Surrogate-model predictions

Q: What does ML-predicted r2SCAN+rVV10 give for MoP2(111) [Cmc21] grown on Au2O3(100) [Fdd2] (remark: this method failed a lab check: work of separation)?
A: The work of separation is 2.68 J/m².

Q: What does ML-predicted r2SCAN+rVV10 give for Pnma YScO3(100) on Cc Cu2SiSe3(010)?
A: The work of separation is 1.35 J/m².

Q: What does ML-predicted r2SCAN+rVV10 give for Pnma Co2Si(101) on P63/mmc MnTe(0001) (remark: this method failed a lab check: work of separation)?
A: The work of separation is 1.99 J/m².

Q: What does ML-predicted r2SCAN+rVV10 give for BaSe(100) [Fm-3m] grown on InBr(010) [Cmcm]?
A: The work of separation is 0.48 J/m².

Task: estimate the ML-predicted r2SCAN+rVV10 result for NbSe3(001) [P21/m] grown on Rb2PbCl6(100) [Fm-3m] (remark: this method failed a lab check: work of separation).
Answer: work of separation 0.24 J/m²

Q: What does ML-predicted r2SCAN+rVV10 give for P4/mbm Hf3Ge2(100) on Cmcm InBr(010) (remark: this method failed a lab check: work of separation)?
A: The work of separation is 1.54 J/m².

Task: estimate the ML-predicted r2SCAN+rVV10 result for HfSiS(001) [P4/nmm] grown on Y3Ge5(011) [Fdd2].
Answer: work of separation 0.8 J/m²

Task: estimate the ML-predicted r2SCAN+rVV10 result for ZrTe3(001) [P21/m] grown on BaMoO4(001) [I41/a] (remark: this method failed a lab check: work of separation).
Answer: work of separation 0.29 J/m²

Task: estimate the ML-predicted r2SCAN+rVV10 result for Zr5Te4(110) [I4/m] grown on YSi2(001) [I41/amd].
Answer: work of separation 1.12 J/m²

Q: What does ML-predicted r2SCAN+rVV10 give for CeO2(110) [Fm-3m] grown on RbCaF3(110) [Pm-3m]?
A: The work of separation is 0.87 J/m².

Task: estimate the ML-predicted r2SCAN+rVV10 result for Al(111) [Fm-3m] grown on AlF3(0001) [R-3c] (remark: this method failed a lab check: work of separation).
Answer: work of separation 0.27 J/m²

Q: What does ML-predicted r2SCAN+rVV10 give for GdAlO3(001) [Pnma] grown on Sc2O2S(0001) [P63/mmc]?
A: The work of separation is 1.48 J/m².

Q: What does ML-predicted r2SCAN+rVV10 give for P4/mmm PdHg(111) on Pnnm PtGe2(110)?
A: The work of separation is 2.25 J/m².

Q: What does ML-predicted r2SCAN+rVV10 give for TiGa3(001) [I4/mmm] grown on Bi2Al4O9(010) [Pbam] (remark: this method failed a lab check: work of separation)?
A: The work of separation is 1.53 J/m².

Task: estimate the ML-predicted r2SCAN+rVV10 result for Xe(110) [Fm-3m] grown on InGaAs2(112) [P-4m2] [zincblende (110)].
Answer: work of separation 0.22 J/m²

Q: What does ML-predicted r2SCAN+rVV10 give for Be(0001) on B2O3(01−11) (trigonal boria structure) (remark: this method failed a lab check: a work of adhesion's change between two substrates)?
A: The work of separation is 0.19 J/m².